Surrogate-model predictions

Pd(100) on a RbDyO$_{2}$(10$\bar{1}$1) substrate; ML-estimated r²SCAN+rVV10 (remark: this method failed a lab check: work of separation); work of separation: 1 J/m²
Ba$_{2}$ZnN$_{2}$(001) on a BaTe$_{3}$(001) substrate; ML-estimated r²SCAN+rVV10; work of separation: 0.6 J/m²
ZrRu(111) on a SrWO$_{4}$(112) substrate; ML-estimated r²SCAN+rVV10 (remark: this method failed a lab check: work of separation); work of separation: 1.6 J/m²
Pm-3n W(111) on P6/mmm ThNi2(0001); ML-estimated r²SCAN+rVV10; work of separation: 5.9 J/m²
BaAg$_{2}$(011) on a LuRh$_{2}$(111) substrate; ML-estimated r²SCAN+rVV10; work of separation: 2.3 J/m²
TiAlN$_{2}$(110) [rock salt (100)] on a SrTe(100) substrate; ML-estimated r²SCAN+rVV10 (remark: this method failed a lab check: work of separation); work of separation: 0.5 J/m²
P6/mmm CoSn(10-10) on R32 Ni3Se2(10-11); ML-estimated r²SCAN+rVV10; work of separation: 1.8 J/m²
NbTe$_{4}$(100) on an Ir(111) substrate; ML-estimated r²SCAN+rVV10; work of separation: 1.7 J/m²